Surrogate-model predictions

Crystal; Case; Method; Binding energy (positive if they attract) (K_i(+1) + N_i(+3) → K_i–N_i(+4)) [eV]
monoclinic HfO2; K_i-N_i complex; ML-HSE06; -0.22